Estimates from a network trained on simulations for possibly hypothetical materials

With ML-r2SCAN+D4, we obtain for Y₃C (space group Immm, orthorhombic) a shear modulus of 36.3 GPa.
With ML-r2SCAN+rVV10, we obtain for Pd(001)/Co2Si-type Ni₂Si(100) (remark: this method failed a lab check) a work of separation of 3.82 J/m².